Properties predicted by machine learning for possibly hypothetical materials (not calculations)

monoclinic Zn2Au4Pa3 [C2/m]; ML-r²SCAN; orientation-averaged linear expansion coefficient α(300 K): 11.5 10⁻⁶/K
rhombohedral AgNa4F5 [R-3m]; ML-r2SCAN, quasi-harmonic to first order; direction-averaged linear expansion coefficient α_L(300 K) computed with the r2SCAN functional: 32.7 10⁻⁶/K
cubic MgS2Br6 [Pa-3]; ML-r2SCAN, quasi-harmonic to first order; direction-averaged linear expansion coefficient α_L(300 K) computed with the r2SCAN functional: 29.9 10⁻⁶/K
orthorhombic Si2GeS3O3 [Pmma]; ML-r2SCAN+rVV10, quasi-harmonic to first order; direction-averaged linear expansion coefficient α_L(300 K) computed with the r2SCAN functional: 9.9 10⁻⁶/K
tetragonal Li6Si2O7 [I4/mmm]; ML-r²SCAN; orientation-averaged linear expansion coefficient α(300 K): 16.3 10⁻⁶/K
monoclinic LaP2 [Cc]; ML-r2SCAN+rVV10; orientation-averaged linear expansion coefficient α(300 K): 9.2 10⁻⁶/K
Ti3Se2N2 [R-3m]; ML-r2SCAN, quasi-harmonic to first order; direction-averaged linear expansion coefficient α_L(300 K) computed with the r2SCAN functional: 12.1 10⁻⁶/K
hexagonal Ru3Mn [P-6m2]; ML-r²SCAN; orientation-averaged linear expansion coefficient α(300 K): 8.6 10⁻⁶/K